Surrogate-model predictions

We ran estimated r2SCAN+rVV10 on InP(111)A with a PdCoO2(0001) overlayer (remark: this method failed a lab check: work of separation) and found that its work of separation is 3.32 J/m².
When P6322 Ni3N(0001) on Fddd RuGa2(001) is calculated with estimated r2SCAN+rVV10 (remark: this method failed a lab check: work of separation), the work of separation is 4.41 J/m².
We ran estimated r2SCAN+rVV10 on ZnO2H2(001) with a Cu3Au(111) overlayer (remark: this method failed a lab check: work of separation) and found that its work of separation is 1.19 J/m².
We ran estimated r2SCAN+rVV10 on P21212 Pd7Se4(110) on Fm-3m Rb2Te(111) (remark: this method failed a lab check: work of separation) and found that its work of separation is 0.73 J/m².
When SrTl(110) with a fcc Co(100) overlayer is calculated with estimated r2SCAN+rVV10, the work of separation is 2.15 J/m².
When P63/mmc Sr(0001) on F-43m InP(111)B is calculated with estimated r2SCAN+rVV10 (remark: this method failed a lab check: work of separation), the work of separation is 2.21 J/m².
When P4/mmm MnGa(001) on Fm-3m CaO(100) is calculated with estimated r2SCAN+rVV10 (remark: this method failed a lab check: work of separation), the work of separation is 1.05 J/m².
When CrN(100) with a cubic GeTe(100) overlayer is calculated with estimated r2SCAN+rVV10, the work of separation is 0.84 J/m².